{"formula": "monolayer ZrSe2 on TiC(100)", "xc": "ML-r2SCAN+rVV10", "unrelaxed work of separation [J/m²]": 0.54}